formula	symmetry	method	average sound velocity [km/s]
Ca6Zn2Al	Immm	ML-DFT-r2SCAN	2.88